Estimated by a model fitted to DFT

Calculations on the complex formed by a F-for-Si substitution and interstitial vanadium in zinc-blende SiGe (long-range-ordered alloy) with ML-estimated HSE06 (remark: shallow levels aren't counted) yield a transition level above valence band (+1/0) of 0.47 eV.

With estimated HSE06, we obtain for the complex formed by a S-for-O substitution and the O vacancy (S_O–V_O) in monoclinic zirconium oxide a binding energy (positive if they attract) (S_O(-1) + v_O(-1) → S_O–v_O(-2)) of 0.29 eV.

Calculations on the complex formed by an As-for-N substitution and a Re-for-Si substitution (As_N–Re_Si) in β-silicon nitride with ML-HSE06 yield a binding energy (positive if they attract) (As_N(0) + Re_Si(+1) → As_N–Re_Si(+1)) of 0.87 eV.

With ML-predicted HSE06, we obtain for the complex formed by a C substitutional and interstitial Si (C_Si–Siᵢ) in silicon (Si) a binding energy (positive if they attract) (C_Si(0) + Si_i(-1) → C_Si–Si_i(-1)) of 1.48 eV.

With estimated HSE06, we obtain for the complex formed by a Fe-for-Sn substitution and a Sb-for-Sn substitution (Fe_Sn–Sb_Sn) in cassiterite (stannic oxide) (remark: shallow levels aren't counted) a transition level above valence band (+2/+1) of 0.59 eV.

Calculations on the complex formed by a Ca-for-Ga substitution and a Si-for-N substitution (Ca_Ga–Si_N) in gallium(III) nitride (GaN) with ML-HSE06 yield a binding energy (positive if they attract) (Ca_Ga(0) + Si_N(+2) → Ca_Ga–Si_N(+2)) of 2.58 eV.

With surrogate HSE06, we obtain for the complex formed by a Be-for-La substitution and a Sn-for-La substitution (Be_La–Sn_La) in A-type lanthanum(III) oxide a binding energy (positive if they attract) (Fermi level at the conduction band's bottom) of -0.25 eV.

With ML-r²SCAN, we obtain for diffusion of Si-site N via Si vacancies in silicon carbide (SiC) in P6₃mc (4H, singly negative) a migration barrier of 6.26 eV.

With estimated HSE06, we obtain for As migration by the vacancy mechanism in Al2O3 in R-3c (corundum, on O's site, paired with a vacancy of O, charge -1) a migration barrier of 4.81 eV.

With estimated HSE06, we obtain for the complex formed by a Na-for-Al substitution and a Ti-for-Al substitution (Na_Al–Ti_Al) in aluminum nitride (AlN) (remark: shallow levels aren't counted) a transition level above valence band (0/-1) of 1.22 eV.

With estimated HSE06, we obtain for F on O's site next to Se on O's site in MgO in Fm-3m (remark: shallow levels aren't counted) a transition level above valence band (+1/-1) of 6.49 eV.

With ML-HSE06, we obtain for the complex formed by an Al-for-Hf substitution and the Hf vacancy (Al_Hf–V_Hf) in o-hafnium dioxide in Pca2₁ (remark: shallow levels aren't counted) a transition level above valence band (-2/-3) of 1.96 eV.